Machine-learning estimates for known or invented materials (not calculations)

Formula  Space group  System  Method  Work function [eV]
Mn18 N13 O17  Amm2  (051) surface  ML-r2SCAN  5.3